Estimates, from a fitted model

Columns: ML-estimated band gap [eV]; ML-estimated enthalpy of formation ΔH_f [eV/atom]
GeS$_4$Ag$_3$ (P$\bar{4}$3m, #215) is 1.8 -0.28
Li0.95Tm0.05NiPO4 is 5.0 -2.3
Sn$_{0.94}$Ti$_{0.06}$O$_2$ is 3.9 -2.1
Lu$_{0.68}$Yb$_{0.32}$PO$_4$ is 4.6 -3.3
Sn$_{0.99}$Gd$_{0.01}$O$_2$ is 3.9 -2.0
Cs10Zn4Si4S17 is 4.0 -1.3
Bi8PdSe9S4 is 0.44 -0.33
LiTlS$_2$ is 2.2 -0.72
CdBi$_8$Te$_{13}$ is 0.25 -0.21
K$_3$Nd$_6$BrO$_{10}$ (R3m, #160) is 4.6 -3.2
K$_4$EuBr$_6$ (R$\bar{3}$c, #167) is 3.5 -2.1
Al0.8In0.2As is 2.2 -0.53
Ag$_{10}$Zn$_4$Ge$_4$S$_{17}$ is 2.4 -0.46
Mg$_{0.97}$Cu$_{0.03}$TeMoO$_6$ is 3.4 -1.9
Tl$_2$SeBr$_6$ is 2.0 -0.54
NaSiAsS$_4$ (Pnnm, #58) is 2.7 -0.75